F6K3Lu [No. 12] | ML-HSE06 | estimated bandgap: 7.96 eV
Ba3LaO4 [No. 31] | ML-HSE06 | estimated bandgap: 0.00 eV
OPS3Tl3 [No. 173] | ML-HSE06 | estimated bandgap: 2.53 eV
CsRbSe4Si2 [No. 25] | ML-HSE06 | estimated bandgap: 3.00 eV
CuC4OYH7Cl [C2/m] | ML-HSE06 | estimated bandgap: 4.40 eV
MgGe(BO3)2 [R-3] | ML-HSE06+D3 | estimated bandgap: 6.83 eV
Ba10Ca6O19S [No. 1] | ML-HSE06 | estimated bandgap: 3.86 eV
Sc2Ru6Mo3 [P-62m] | ML-HSE06 | estimated bandgap: 0.00 eV
LuO3Sr [No. 40] | ML-HSE06 | estimated bandgap: 4.28 eV
CuF6FrIn [No. 74] | ML-HSE06 | estimated bandgap: 4.25 eV
Ag6KPt2S6 [No. 164] | ML-HSE06 | estimated bandgap: 0.00 eV
Ba6GeSn2 [No. 189] | ML-HSE06 | estimated bandgap: 0.03 eV
BeO4Y2 [No. 187] | ML-HSE06 | estimated bandgap: 4.55 eV
ClLaO3Se [No. 62] | ML-HSE06 | estimated bandgap: 5.99 eV
O9Si3Tl2Zr [No. 146] | ML-DD-r2SCANH | estimated bandgap: 6.12 eV
Hf3S6Sr [No. 12] | ML-HSE06 | estimated bandgap: 0.00 eV
AgF7SnZr [No. 53] | ML-HSE06 | estimated bandgap: 4.71 eV
LiNOSi [No. 19] | ML-HSE06 | estimated bandgap: 6.56 eV
Au9C27Ca26Fe [No. 156] | ML-HSE06 | estimated bandgap: 0.00 eV
N2OTiZn2 [No. 186] | ML-HSE06 | estimated bandgap: 3.38 eV
Ca3O6S [No. 36] | ML-HSE06 | estimated bandgap: 4.67 eV
BrClCoF4KNa [No. 1] | ML-HSE06 | estimated bandgap: 1.67 eV
RbNiAs [C2/m] | ML-HSE06 | estimated bandgap: 0.03 eV
BeNiSe2 [No. 42] | ML-HSE06 | estimated bandgap: 1.49 eV